Values estimated by a neural network (not first-principles results):

| formula | symmetry | case | method | remark | ionization potential (IP) [eV] |
|---|---|---|---|---|---|
| HgCs2O2(001) slab | #139 | from the bulk band edges | ML-r2SCAN | - | 2.96 |
| Ca2Sr2N3(22-1) slab | #12 | from the bulk band edges | ML-r2SCAN | - | 2.45 |
| Mg3N2(11-20) slab | #160 | from the bulk band edges | ML-r2SCAN | - | 4.47 |
| scheelite-type VEuO4(101) slab | - | from the bulk band edges | ML-r2SCAN | - | 6.10 |
| Pr20Te6Se9N10 | P1 | (11-1) surface, from the bulk band edges | ML-HSE06 | 4f levels left out | 4.57 |
| LiSrTa2O6(OH) | Ama2 | (011) surface, from the bulk band edges | ML-r2SCAN | - | 6.59 |
| Y4C3(110) slab | #220 | from the bulk band edges | ML-HSE06 | - | 3.31 |
| Ca3SiO5 | R3m | (12-32) surface, from the bulk band edges | ML-HSE06 | - | 5.24 |
| HgK2F4(110) slab | #139 | from the bulk band edges | ML-HSE06 | - | 7.28 |
| Y7Sc4SbN12 | P3m1 | (0001) surface, from the bulk band edges | ML-HSE06 | - | 4.49 |
| Ta2CuO6(001) slab | #60 | from the bulk band edges | ML-HSE06 | - | 8.50 |
| ZnLa2O4(010) slab | #64 | from the bulk band edges | ML-r2SCAN+U | - | 3.82 |
| Sc2O3 | Pbcn | (100) surface, from the bulk band edges | ML-HSE06 | - | 6.28 |
| Li2S(111) slab | #225 | from the bulk band edges | ML-HSE06 | - | 5.14 |
| Au6Cd6Nb3YS15(10-12) slab | #193 | from the bulk band edges | ML-r2SCAN+rVV10 | - | 5.20 |
| InMgLa3S7(10-10) slab | #173 | from the bulk band edges | ML-HSE06 | - | 6.02 |
| Tl4V2O7 | P-3m1 | (10-10) surface, from the bulk band edges | ML-r2SCAN | - | 5.65 |
| Ni5O8(20-1) slab | #12 | from the bulk band edges | ML-r2SCAN+U | - | 6.19 |
| Be2Ca2Sb3(010) slab | #12 | from the bulk band edges | ML-HSE06 | - | 3.87 |
| In2Ge2O7(001) slab | #12 | from the bulk band edges | ML-r2SCAN | - | 8.55 |
| Al12CaSi4S27(10-1) slab | #12 | from the bulk band edges | ML-r2SCAN | - | 6.38 |
| CoTeO4 | Pnma | (010) surface, from the bulk band edges | ML-r2SCAN+U | - | 7.25 |
| Tl5SiS4 | Pnnm | (110) surface, from the bulk band edges | ML-r2SCAN | - | 4.56 |
| CrInScCl6(20-1) slab | #5 | from the bulk band edges | ML-HSE06 | - | 6.14 |
| Zn2Cs3F7(100) slab | #139 | from the bulk band edges | ML-HSE06 | - | 7.24 |
| Hg2K12Se8S(001) slab | #2 | from the bulk band edges | ML-HSE06 | - | 3.62 |
| Ag5LaBa2Se6(001) slab | #12 | from the bulk band edges | ML-HSE06 | - | 5.24 |
| Bi2S3(10-10) slab | #169 | from the bulk band edges | ML-r2SCAN | - | 5.83 |
| PdZnTl2F6(100) slab | #123 | from the bulk band edges | ML-r2SCAN | - | 5.77 |
| Al2Bi2Li2S3Cl8(10-10) slab | #190 | from the bulk band edges | ML-HSE06 | - | 7.46 |
| CeLiP4O12(001) slab | #15 | from the bulk band edges | ML-HSE06 | - | 7.83 |
| TaInMg2N4(001) slab | #1 | from the bulk band edges | ML-HSE06 | - | 5.59 |